compound	symmetry	theory	effective mass of holes [m_e]
Na₃Sc₂MoO₆	P1	ML-r2SCAN+U	9.7
K4LiHf12Nb5O38	Pm	ML-r²SCAN	9.1